A fitted model's guesses for real and hypothetical materials:

Interstitial H in SnGeTe2 (R3m) was studied in ML-HSE06 hybrid DFT (remark: further charges may be stable), where its acceptor ionization energy (0/-) equals 0.00 eV.

Within ML-r2SCAN with hybrid band edges, amorphous Zn0.7Sm0.3O0.7N0.3 on top of 4H-SiC (remark: a learned potential made the glass; this method failed a lab check; 4f levels left out) is found to have an electron injection barrier of -1.36 eV.